Estimated by a model fitted to DFT

4H-SiC (P63mc, No. 186), sulfur–vacancy pair moving on the carbon sublattice, q=-2; surrogate r2SCAN; migration barrier 4.11 eV
β-Ga2O3 (C2/m, No. 12), manganese hopping between interstitial positions, q=+4; estimated r2SCAN; migration barrier 1.3 eV
ZrO2 (P42/nmc), As migration by the interstitial mechanism, tetragonal, charge -1; ML-estimated r2SCAN; migration barrier 0.92 eV
zinc-blende AlAs (F-43m, No. 216), calcium hopping between interstitial positions, q=+2; ML-predicted r2SCAN; migration barrier 1.56 eV
C (Fd-3m), S migration by the vacancy mechanism, diamond-cubic, on C's site, paired with a vacancy of C, charge +2; surrogate r2SCAN; migration barrier 7.79 eV
WSe2 (P63/mmc), Ru migration by the interstitial mechanism, bulk 2H, charge +2; estimated HSE06; migration barrier 1.44 eV
bixbyite In2O3 (Ia-3, No. 206), molybdenum–vacancy pair moving on the indium sublattice, q=-3; surrogate r2SCAN; migration barrier 2.67 eV
GaSb (F-43m), W migration by the vacancy mechanism, zinc-blende, on Ga's site, paired with a vacancy of Ga, charge +2; ML-estimated r2SCAN; migration barrier 1.89 eV
cuprite Cu2O (Pn-3m, No. 224), niobium hopping between interstitial positions, q=+3; ML-estimated HSE06; migration barrier 1.24 eV
wurtzite BeO (P63mc, No. 186), fluorine–vacancy pair moving on the oxygen sublattice, q=+3; ML-predicted r2SCAN; migration barrier 2.78 eV
hexagonal La2O3 (P-3m1, No. 164), arsenic–vacancy pair moving on the oxygen sublattice, q=-1; ML-estimated r2SCAN; migration barrier 2.71 eV
zinc-blende ZnSe (F-43m, No. 216), sulfur hopping between interstitial positions, q=-2; surrogate HSE06; migration barrier 0.98 eV
LiTaO3 (R3c), I migration by the interstitial mechanism, rhombohedral, charge -1; ML-predicted HSE06; migration barrier 1.18 eV
ordered ferroelectric Hf0.5Zr0.5O2 (Pc, No. 7), manganese hopping between interstitial positions, q=0; ML-HSE06; migration barrier 1.87 eV
InP (F-43m), vanadium migration by the interstitial mechanism, zinc-blende, charge +2; ML-HSE06; migration barrier 1.43 eV
SiGe (F-43m), Br migration by the interstitial mechanism, ordered zinc-blende, charge +3; ML-estimated r2SCAN; migration barrier 1.87 eV